Surrogate-model predictions

We ran estimated r2SCAN+rVV10 on P42/mnm Ti2N(111) on Fm-3m SrTe(100) (remark: this method failed a lab check: work of separation) and found that its ideal work of separation (W_sep) is 1.09 J/m².
When cubic TiRe(111) deposited on rhombohedral RbSmSe2(0001) is calculated with estimated r2SCAN+rVV10 (remark: this method failed a lab check: work of separation), the ideal work of separation (W_sep) is 0.69 J/m².
We ran estimated r2SCAN+rVV10 on orthorhombic CsS(011) deposited on rhombohedral InF3(01-12) and found that its ideal work of separation (W_sep) is 0.57 J/m².
We ran estimated r2SCAN+rVV10 on orthorhombic Cu2SnTe3(010) deposited on hexagonal Ti(10-10) and found that its ideal work of separation (W_sep) is 2.76 J/m².